Learned estimates of DFT results for known or invented materials.

Task: estimate the ML model of a dielectric-dependent hybrid + spin-orbit coupling result for LaScO3/BaTiO3 on Ba0.5Sr0.5Hf0.5Sn0.5O3(001) (remark: this method failed a lab check).
Answer: electron barrier from LaScO3 into BaTiO3 -2.74 eV

Task: estimate the ML model of a dielectric-dependent hybrid + spin-orbit coupling result for the SrTi0.25Hf0.75O3–La0.5Bi0.5In0.5Y0.5O3 heterointerface grown on BiLuO3(001) (remark: this method failed a lab check).
Answer: electron barrier from SrHf0.75Ti0.25O3 into La0.5Bi0.5In0.5Y0.5O3 0.18 eV

Task: estimate the ML model of a dielectric-dependent hybrid + spin-orbit coupling result for the β-Al0.75In0.5Ga0.75O3–β-Ga1.75In0.25O3 heterointerface grown on β-Al1.25Ga0.75O3(−201) (remark: this method failed a lab check).
Answer: electron barrier from β-Al0.75In0.5Ga0.75O3 into β-In0.25Ga1.75O3 -0.18 eV

Q: What does an ML model of a dielectric-dependent hybrid + spin-orbit coupling give for the PbTiO3–Na0.5K0.5TaO3 heterointerface grown on KTa0.25Nb0.75O3(001) (remark: this method failed a lab check)?
A: The electron barrier from PbTiO3 into K0.5Na0.5TaO3 is 0.31 eV.

Task: estimate the ML model of a dielectric-dependent hybrid + spin-orbit coupling result for the NaNbO3–Sr0.5Ba0.5TiO3 heterointerface grown on SrZr0.5Hf0.5O3(001) (remark: this method failed a lab check).
Answer: electron barrier from NaNbO3 into Ba0.5Sr0.5TiO3 0.25 eV

Q: What does an ML model of a dielectric-dependent hybrid + spin-orbit coupling give for the PbZrO3–SrHf0.25Zr0.75O3 heterointerface grown on CaSnO3(001) (remark: this method failed a lab check)?
A: The electron barrier from PbZrO3 into SrZr0.75Hf0.25O3 is 1.41 eV.

Task: estimate the ML model of a dielectric-dependent hybrid + spin-orbit coupling result for the β-Al0.75In0.5Ga0.75O3–β-Ga2O3 heterointerface grown on β-Al0.25Ga1.75O3(−201) (remark: this method failed a lab check).
Answer: electron barrier from β-Al0.75In0.5Ga0.75O3 into β-Ga2O3 -0.16 eV

Task: estimate the ML model of a dielectric-dependent hybrid + spin-orbit coupling result for the Bi0.5La0.5ScO3–BiAlO3 heterointerface grown on SrTiO3(001) (remark: this method failed a lab check).
Answer: electron barrier from La0.5Bi0.5ScO3 into BiAlO3 -1.23 eV

Task: estimate the ML model of a dielectric-dependent hybrid + spin-orbit coupling result for β-Al0.75In0.5Ga0.75O3/β-Al1.5In0.25Ga0.25O3 on β-Al0.5In0.25Ga1.25O3(010) (remark: this method failed a lab check).
Answer: electron barrier from β-Al0.75In0.5Ga0.75O3 into β-Al1.5In0.25Ga0.25O3 1.00 eV

Q: What does an ML model of a dielectric-dependent hybrid + spin-orbit coupling give for the PbTi0.75Sn0.25O3–K0.5Na0.5Ta0.75Nb0.25O3 heterointerface grown on SrTiO3(001) (remark: this method failed a lab check)?
A: The electron barrier from PbSn0.25Ti0.75O3 into K0.5Na0.5Ta0.75Nb0.25O3 is 0.05 eV.

Task: estimate the ML model of a dielectric-dependent hybrid + spin-orbit coupling result for the Bi0.5Y0.5ScO3–Sr0.5Ca0.5Sn0.5Ti0.5O3 heterointerface grown on PbSnO3(001) (remark: this method failed a lab check).
Answer: electron barrier from Y0.5Bi0.5ScO3 into Sr0.5Ca0.5Sn0.5Ti0.5O3 -0.32 eV

Q: What does an ML model of a dielectric-dependent hybrid + spin-orbit coupling give for the BaSnO3–LaLuO3 heterointerface grown on PbSn0.75Ti0.25O3(001) (remark: this method failed a lab check)?
A: The electron barrier from BaSnO3 into LaLuO3 is 3.95 eV.

Task: estimate the ML model of a dielectric-dependent hybrid + spin-orbit coupling result for the Y0.5La0.5ScO3–PbHfO3 heterointerface grown on LaScO3(001) (remark: this method failed a lab check).
Answer: electron barrier from La0.5Y0.5ScO3 into PbHfO3 -2.06 eV

Task: estimate the ML model of a dielectric-dependent hybrid + spin-orbit coupling result for LaScO3/CaTiO3 on SrTiO3(001) (remark: this method failed a lab check).
Answer: electron barrier from LaScO3 into CaTiO3 -2.46 eV

Q: What does an ML model of a dielectric-dependent hybrid + spin-orbit coupling give for Ca0.5Pb0.5TiO3/Sr0.5Pb0.5TiO3 on PrScO3(001) (remark: this method failed a lab check)?
A: The electron barrier from Ca0.5Pb0.5TiO3 into Sr0.5Pb0.5TiO3 is 0.01 eV.

Q: What does an ML model of a dielectric-dependent hybrid + spin-orbit coupling give for the β-Ga0.75Al1.25O3–β-Ga2O3 heterointerface grown on β-Al0.5In0.25Ga1.25O3(001) (remark: this method failed a lab check)?
A: The electron barrier from β-Al1.25Ga0.75O3 into β-Ga2O3 is -1.10 eV.